Values estimated by a neural network for real and hypothetical materials (not simulated directly):

Task: estimate the ML-r2SCAN on a learned potential's paths result for diffusion of interstitial Ca in CaAs₂Se₄ (P2₁/c) (ion charge: 1, path: the easiest).
Answer: Em 0.68 eV

Task: estimate the ML-r2SCAN+D3 result for glassy Ge₀.₃₇Te₀.₅S₀.₁₃ (remark: a learned potential made the glass).
Answer: energy of formation per atom 0.00 eV/atom

Task: estimate the ML-DFT-r2SCAN result for a (112)-oriented surface of AlGaP₂ (P4̄m2) (from the bulk band edges).
Answer: valence band maximum below the vacuum level 5.73 eV

Task: estimate the ML-DFT-r2SCAN result for a Mo₃Si gate on a-SiO₂ (remark: a learned potential made the glass; this method failed a lab check).
Answer: effective gate work function φm,eff 4.12 eV

Task: estimate the ML-DFT-r2SCAN result for Cu₄AuZn₃ (Pmma).
Answer: free-carrier plasma frequency 7.90 eV

Task: estimate the ML-r2SCAN+rVV10 result for NdSe(100) (Fm3̄m) grown on V(111) (Im3̄m) (remark: this method failed a lab check).
Answer: interface separation energy 2.08 J/m²

Q: What does ML-DFT-r2SCAN give for the (01-12) surface of Cs12Ni7Pd (R3m)?
A: The specific surface energy is 0.10 J/m².

Q: What does ML-r2SCAN+rVV10 with HSE06 band edges give for Na at an interstitial site in ZnSe (F4̄3m) (in the growth environment that most promotes this defect) (remark: further charges may be stable)?
A: The defect formation enthalpy with the Fermi energy at midgap is 0.94 eV.

Q: What does ML-DFT-r2SCAN give for NbAl₃Pd₃Pt₂ (Cm)?
A: The estimated E_gap is 0.00 eV.

Q: What does ML-DFT-r2SCAN give for a-SiO₂/(Mo,Po)Ox/a-HfO₂ (Mo:Po = 75:25 in the interlayer) (remark: a learned potential made the glass; this method failed a lab check; the HfO2 is largely crystalline)?
A: The Vth change is -0.629 V.

Q: What does ML-r2SCAN+rVV10 give for a (001)-oriented surface of In₄Se₃S (P2/m)?
A: The valence band maximum below the vacuum level is 5.62 eV.

Q: What does ML-DFT-r2SCAN give for CaMg3Cd2Bi2As2 (P2/m)?
A: The ΔEf is -0.56 eV/atom.

Q: What does ML-DFT-r2SCAN give for a crystalline Zr₃NbN₄ gate on a-ZrO₂ (remark: a learned potential made the glass; this method failed a lab check)?
A: The effective gate work function φm,eff is 3.48 eV.

Task: estimate the ML-DFT-r2SCAN result for BaTlInWO₆ (P2₁/m).
Answer: electronic contribution to the dielectric constant from r2SCAN 4.86

Task: estimate the ML-DFT-HSE06 result for ScAlCu₃Pd₃O₁₂ (P4/nbm).
Answer: estimated E_gap 1.36 eV

Task: estimate the ML-r2SCAN+rVV10 result for TiW(111) (Fd3̄m) [bcc (111)] grown on ThN(100) (Fm3̄m) (remark: this method failed a lab check).
Answer: interface separation energy 3.30 J/m²